compound; symmetry; functional; estimated lowest direct bandgap [eV]
Mn₇Co₂O₉; #12; ML-hybrid DFT (HSE06); 2.74
GaPaGe₂O₈; #54; ML-hybrid DFT (HSE06); 4.43
Ca₂CeMoO₆; #87; ML-r²SCAN+U; 0.95
Rb₂LiGaF₆; #166; ML-r²SCAN+rVV10; 7.64